# Learned estimates of DFT results for real and hypothetical materials (not calculations)

Task: estimate the ML-r2SCAN+rVV10 result for C2/m Al2O3(100) on Pnma GdScO3(001) (remark: this method failed a lab check).
Answer: work per unit area to separate the interface into two free surfaces 1.50 J m-2

Q: What does ML-DFT (r2SCAN) give for the (010) face of AgCo3Ge2 (space group Cmmm, No. 65)?
A: The H2O adsorption energy (r2SCAN) is -0.33 eV.

Q: What does ML-DFT (r2SCAN) give for a-Al2O3 with a GaV metal gate (remark: a learned potential made the glass)?
A: The unrelaxed W_ad is 0.71 J m-2.

Q: What does ML-DFT (r2SCAN) give for Ga9Zn2Ba3 (space group Immm, No. 71)?
A: The B_0 is 46.7 GPa.

Q: What does ML-r2SCAN+rVV10 give for La4GeP2Se (space group P2/m, No. 10)?
A: The plasma frequency is 1.42 eV.

Q: What does ML-hybrid DFT (HSE06) give for amorphous GeAsSeS (atomic ratio Ge:As:Se:S = 20:30:40:10) (remark: a learned potential made the glass)?
A: The predicted electronic band gap ignoring tail states is 2.10 eV.

Task: estimate the ML-DFT (r2SCAN) result for the (110) surface of MnCo10Ga9 (space group I4/m).
Answer: surface energy 1.81 J m-2

Task: estimate the ML model of the study of a defect (r2SCAN+rVV10, against HSE06's band edges, with one trapped carrier's self-interaction removed) result for S on Se's site in In2TeSe4 (space group I4/m) (remark: further charges may be stable).
Answer: formation energy of the defect with the Fermi level at mid-gap, under growth conditions that favour it 0.14 eV

Q: What does ML-DFT (r2SCAN) give for Y2Zr6Zn4Ga16Ir (space group P63mc)?
A: The predicted VBM–CBM gap is 0.00 eV.

Task: estimate the ML-DFT (r2SCAN) result for indium orthotantalate (space group I-4, No. 82).
Answer: electronic dielectric constant 2.65

Task: estimate the ML-hybrid DFT (HSE06) result for a Cl_Se center in lead monoselenide (space group Fm-3m, No. 225) (remark: further charges may be stable).
Answer: E(0/1+) - E_VBM 0.73 eV

Task: estimate the ML-DFT (r2SCAN) result for Zn5CuLa2 (space group P6mm, No. 183).
Answer: plasma frequency 3.11 eV

Task: estimate the ML-DFT (r2SCAN) result for the (100) surface of ZrPd4Pt (space group Cmmm).
Answer: electron work function 4.77 eV

Task: estimate the ML-HSE06 with spin–orbit coupling result for InAs/In0.125Al0.875As0.6875Sb0.3125 on InP(001) (remark: this method failed a lab check).
Answer: valence band lineup (InAs measured from In0.125Al0.875As0.6875Sb0.3125) 0.21 eV

Task: estimate the ML-DFT (r2SCAN) result for Co–Si–P glass (65 at.% Co, 16 at.% Si and 19 at.% P) (remark: a learned potential made the glass).
Answer: mass per unit volume 7.39 g/cm^3

Q: What does ML-DFT (r2SCAN) give for Sn2ZrHfO6 (space group Pnnm, No. 58)?
A: The ε_∞ (r2SCAN) is 5.34.

Task: estimate the ML-DFT (r2SCAN) result for the (11-20) surface of CaZn2F6 (space group P-31m) (from the bulk band edges).
Answer: ionization potential 8.66 eV

Task: estimate the ML-DFT (r2SCAN) result for Rh4AgGa6La2Ba6 (space group P-3m1, No. 164).
Answer: predicted VBM–CBM gap 0.00 eV

Q: What does ML-DFT (r2SCAN) give for BaTl2F8 (space group C2/m, No. 12)?
A: The predicted VBM–CBM gap is 3.02 eV.

Task: estimate the ML-HSE06 with spin–orbit coupling result for the InGaAs (In content 81.25%)/In0.125Al0.875As0.25Sb0.75 heterojunction on GaAs(001) (remark: this method failed a lab check).
Answer: valence band lineup (In0.8125Ga0.1875As measured from In0.125Al0.875As0.25Sb0.75) -0.34 eV

Q: What does ML-r2SCAN+rVV10 give for 1L-WSSe (S side down) contacted by Sb(0001)?
A: The work per unit area to rigidly separate the interface is 0.25 J m-2.

Q: What does ML-r2SCAN on a learned potential's paths give for indium vacancy (V_In) diffusion in indium monoantimonide (space group F-43m, No. 216) (ion charge: 3, path: the easiest)?
A: The diffusion energy barrier is 1.37 eV.

Task: estimate the ML-r2SCAN+rVV10 result for amorphous AlZnCaOx (Al:Zn:Ca = 49:47:4) (remark: a learned potential made the glass).
Answer: mass per unit volume 4.06 g/cm^3

Task: estimate the ML-DD-RSH-CAM result for a S_As center in SrBa2As4 (space group Fdd2, No. 43) (remark: further charges may be stable).
Answer: E(1-/0) - E_VBM 0.77 eV

Task: estimate the ML-DFT (r2SCAN) result for a-HfO2 with a Bi3Ir metal gate, with 4.5 interfacial O atoms per nm² (remark: a learned potential made the glass; this method failed a lab check).
Answer: effective metal work function 4.91 eV

Q: What does ML-DFT (r2SCAN) give for SrNb2Se6 (space group Pa-3, No. 205)?
A: The total (electronic + ionic) dielectric constant is 20.2.

Task: estimate the ML-DFT (r2SCAN) result for IrPdCs2O4 (space group Amm2, No. 38).
Answer: hole effective mass m_p* 4.0 m_e

Q: What does ML-r2SCAN with HSE06 band edges give for F vacancy in NbO2F (space group Im-3) (remark: further charges may be stable)?
A: The E(0/1+) - E_VBM is 3.77 eV.

Q: What does an ML model of the study of a defect (r2SCAN, against HSE06's band edges) give for a Nb_O center in NbYB6S3O10 (space group R3, No. 146) (remark: further charges may be stable)?
A: The formation energy of the defect with the Fermi level at mid-gap, under growth conditions that favour it is 4.84 eV.

Q: What does ML-DFT-PBEsol give for BiRh2Ba2 (space group Immm, No. 71)?
A: The bulk resistivity at room temperature is 92 micro-ohm cm.

Task: estimate the ML-r2SCAN+rVV10 with HSE06 band edges result for a cubic InSb(110)/rhombohedral RbLaS2(10-14) junction, fit 2.
Answer: valence band lineup (InSb measured from RbLaS2) 1.76 eV

Task: estimate the ML-DFT (LDA) result for Hf5Zr2Ta5S6N6 (space group P-3m1).
Answer: B_0 183 GPa